| formula | space group | system | theory | result |
|---|---|---|---|---|
| H20C15O3(100) surface | Pbam | from the bulk band edges | ML-DFT-r2SCAN | VBM depth below vacuum 5.13 eV |
| Sr5TeSe4 | R-3m | - | ML-r2SCAN+rVV10 | hole eff. mass 0.74 m_0 |